Surrogate-model predictions

{"formula": "MgBe2N2 (0001)/ZnSe2 (100) interface", "xc": "estimated r2SCAN+rVV10", "work of separation [J/m²]": 0.34}
{"formula": "ZrTe3 (001)/NiGe (101) interface", "xc": "estimated r2SCAN+rVV10", "work of separation [J/m²]": 1.24}
{"formula": "YB12 (100)/Hf (0001) interface", "xc": "estimated r2SCAN+rVV10", "work of separation [J/m²]": 5.23}
{"formula": "LaPd3 (110)/HoTe (100) interface", "xc": "estimated r2SCAN+rVV10", "work of separation [J/m²]": 2.16}